Estimates, from a fitted model

Columns: ML-estimated fundamental gap [electron volts]; ML-estimated formation enthalpy [eV atom⁻¹]; ML-estimated melting point T_m [kelvins]; ML-estimated high-frequency dielectric constant
BaIn2SiTe6 1.4 -0.68 1037 8
ZnS0.98Mo0.02O4 5.7 -1.69 1029 2.8
Ca0.19Na0.81GaO2 4.2 -2.28 1570 2.8
K2PbCl6 [Fm-3m] 2.9 -1.51 684 3.0
Bi2Te2.1O0.9 0.32 -0.47 880 25
Cs7Na2SbAs2 0.8 -0.53 756 6.6
AsI0.9Br0.1O7F6 3.3 -0.93 309 2.5
SrY1.4Al0.6O4 5.8 -3.63 2188 3.7
K10Zn4Ge3.95Si0.05S17 3.3 -1.14 1084 3.9
KSbAs2S6 2.1 -0.43 710 6.5
BaTi2(PO5)2 3.3 -3.05 1518 3.7
Li2H2S0.97Se0.03O5 7.3 -1.78 687 2.2
BaSiP2 1.8 -0.88 1687 8
Cu1.9Ag0.1CdSiS4 2.6 -0.65 1313 6.0
Ce2LiCuSe4 1.6 -1.74 1539 6.7
Te0.84S0.16 0.64 -0.01 644 19
Al0.86In0.14N 4.6 -1.40 2335 4.4
YbTlSiS4 2.2 -1.30 1246 5.6
LiLaTeS 2.3 -1.85 1557 6.4
Ba4InAgS0.25Se5.75 2.3 -1.70 1444 5.8
Eu0.95La0.05V2BiO8 2.7 -2.56 1515 4.5
HoAgTe2 [P21] 1.2 -1.02 1370 9
Ag2NiSe2(H2O)2 [Cccm] 1.9 -0.53 743 5.2
K0.95Rb0.05VAg2Se4 1.3 -0.60 928 6.6
Dy0.99Tb0.01NiBi 0.06 -0.76 1655 19
Sr0.08Ni3Ca0.92P4O14 [P21/c] 4.7 -2.36 1509 2.9
Ba7Bi4O13 3.0 -2.27 1488 4.6
ScK0.02H0.98O2 6.0 -2.88 1620 3.5
Na1.88Li0.12RuO3 0.31 -1.58 1167 6.7
Y2WO4(TeO3)2 3.6 -2.43 1503 4.5
V0.4Ni3P1.6O8 3.2 -1.98 1566 3.4
CuS0.8Se0.2O4 [Pnma] 2.8 -1.24 936 3.2